Rough figures, taken from calculations and perturbed at random

[approximate HSE06] HfZrO4 (Pc), nearest-neighbour configuration of the La-on-Hf substitution and a single Sc atom replacing Hf, an ordered alloy (remark: the host may rearrange around La_Hf–Sc_Hf(+2); the host may rearrange around La_Hf–Sc_Hf(+1)): position of the +2/+1 level above the VBM = 0.04 eV